Q: What does ML-r²SCAN shifted to the HSE06 gap give for CeMg4CuTe2P7N12 (I-4)?
A: The direct absorption onset at α = 10 μm⁻¹ is 2.2 eV.

Q: What does ML-r²SCAN+U give for MgIn2VO6 (P1)?
A: The logarithmic volume derivative of the magnetic moment is 0.3.

Task: estimate the ML-DFT-r2SCAN result for Ti4Sb3 (I-43d).
Answer: net magnetic moment μ 0.00 Bohr magnetons per atom

Q: What does ML-r²SCAN+U give for MnSnAsS6 (C2/c) (evaluated at temperature T = 300 K)?
A: The percent of heat-carrying phonon scattering due to four-phonon processes is 4.4.

Task: estimate the ML-r²SCAN+rVV10 shifted to the HSE06 gap result for Li21Al8H3O24 (Pm).
Answer: RI (long-wavelength limit) 1.6

Q: What does ML-DFT-r2SCAN give for Sr2Ir4Mg3Al (P-4m2)?
A: The lowest plasmon energy ħω_pl is 12 eV.

Task: estimate the ML-r²SCAN+rVV10 result for Ta2Al3 (C2).
Answer: imaginary part of the interband dielectric function at 1.5 eV 24

Q: What does ML-HSE06+SOC give for In0.1875Al0.8125P/Al0.4375Ga0.5625As0.625P0.375 on Al0.3125Ga0.6875As(001)?
A: The estimated band gap E_g of the second layer is 1.9 eV.